Estimated by a model fitted to DFT

| formula | space group | case | functional | remark | result |
|---|---|---|---|---|---|
| α-Al₂O₃ | No. 167 | Nb–Ca defect pair (NbAl–CaAl) | ML-HSE06 hybrid DFT | - | association energy (neutral pair from neutral constituents, isolated defects minus complex) 4.72 eV |
| bixbyite Y₂O₃ | - | Se hopping between interstitial positions, q=-2 | ML-predicted HSE06 hybrid DFT | - | migration barrier 1.63 eV |
| α-CaF₂ | - | Zr–O defect pair (ZrCa–OF) | estimated HSE06 hybrid DFT | - | association energy (neutral pair from neutral constituents, isolated defects minus complex) 4.67 eV |
| monoclinic HfO₂ | - | F–Nb defect pair (Fᵢ–Nb_Hf) | surrogate HSE06 hybrid DFT | shallow levels aren't counted | (-/2-) thermodynamic transition level above the valence band edge 4.68 eV |
| 3C-SiC | F-43m | Cd on C's site next to a vacancy of Si | ML-predicted HSE06 hybrid DFT | shallow levels aren't counted | (+/0) thermodynamic transition level above the valence band edge 0.62 eV |
| c-BN | - | Ni–As defect pair (NiB–AsB) | ML-predicted HSE06 hybrid DFT | - | association energy (E_F at midgap, isolated defects minus complex) 1.59 eV |
| rhombohedral LaAlO₃ | No. 167 | H–S defect pair (Hᵢ–S_O) | ML-HSE06 hybrid DFT | - | association energy (neutral pair from neutral constituents, isolated defects minus complex) 0.37 eV |
| diamond-cubic Si | - | Co hopping between interstitial positions, q=+2 | surrogate HSE06 hybrid DFT | - | migration barrier 0.73 eV |
| HfZrO4 | Pc | interstitial Li next to interstitial O, an ordered alloy | surrogate HSE06 hybrid DFT | - | association energy (Liᵢ⁺ + Oᵢ⁺ ⇌ (Liᵢ–Oᵢ)²⁺, isolated defects minus complex) -0.02 eV |
| zinc blende ZnS | No. 216 | interstitial vanadium paired with Zn-site Ag | surrogate HSE06 hybrid DFT | - | association energy (Ag_Zn⁻ + vanadiumᵢ⁰ ⇌ (Ag_Zn–vanadiumᵢ)⁻, isolated defects minus complex) 0.41 eV |
| zinc blende ZnSe | No. 216 | N–In defect pair (Nᵢ–In_Zn) | ML-predicted HSE06 hybrid DFT | - | association energy (In_Zn⁺ + Nᵢ⁻ ⇌ (In_Zn–Nᵢ)⁰, isolated defects minus complex) 0.68 eV |
| sinoite (Si₂N₂O) | - | O–Mo defect pair (ON–MoSi) | ML-predicted HSE06 hybrid DFT | shallow levels aren't counted | (+/0) thermodynamic transition level above the valence band edge 3.46 eV |
| alpha-quartz SiO2 | P3221 | Ag on Si's site next to interstitial Be | ML-predicted HSE06 hybrid DFT | - | association energy (E_F at midgap, isolated defects minus complex) 4.3 eV |
| wurtzite GaN | No. 186 | Ca–C defect pair (CaGa–CN) | surrogate HSE06 hybrid DFT | - | association energy (C_N⁰ + Ca_Ga⁰ ⇌ (C_N–Ca_Ga)⁰, isolated defects minus complex) 0.76 eV |
| β-Ga2O3 | C2/m | Fe on Ga's site next to K on Ga's site | ML-HSE06 hybrid DFT | shallow levels aren't counted | (2+/+) thermodynamic transition level above the valence band edge 0.41 eV |
| 2H-MoS₂ | - | Sc–Al defect pair (ScMo–AlMo) | estimated HSE06 hybrid DFT | shallow levels aren't counted | (-/2-) thermodynamic transition level above the valence band edge 0.31 eV |
| m-ZrO₂ | - | C–Cd defect pair (Cᵢ–Cd_Zr) | ML-HSE06 hybrid DFT | shallow levels aren't counted | (2+/-) thermodynamic transition level below the conduction band edge 1.92 eV |
| zinc blende GaP | - | N hopping between interstitial positions, q=+1 | ML-predicted HSE06 hybrid DFT | - | migration barrier 1.56 eV |
| HfSiO₄ | No. 141 | Y–Te defect pair (YHf–TeO) | ML-estimated HSE06 hybrid DFT | shallow levels aren't counted | (3+/2+) thermodynamic transition level above the valence band edge 1.16 eV |
| 2H-WS₂ | No. 194 | K–Cu defect pair (Kᵢ–Cuᵢ) | estimated HSE06 hybrid DFT | - | association energy (E_F at the VBM, isolated defects minus complex) -0.28 eV |
| bixbyite In₂O₃ | No. 206 | P–Ca defect pair (PIn–CaIn) | surrogate HSE06 hybrid DFT | - | association energy (Ca_In⁰ + P_In²⁺ ⇌ (Ca_In–P_In)²⁺, isolated defects minus complex) 0.91 eV |
| α-SnO | - | F–Sc defect pair (Fᵢ–Sc_Sn) | surrogate HSE06 hybrid DFT | - | association energy (E_F at the CBM, isolated defects minus complex) 0.15 eV |
| rock salt MgO | - | H–Ag defect pair (Hᵢ–Ag_Mg) | ML-estimated HSE06 hybrid DFT | - | association energy (Ag_Mg⁻ + Hᵢ⁺ ⇌ (Ag_Mg–Hᵢ)⁰, isolated defects minus complex) 1.06 eV |
| GaAs | F-43m | W migration by the interstitial mechanism, zinc-blende, charge +2 | estimated HSE06 hybrid DFT | - | migration barrier 1.42 eV |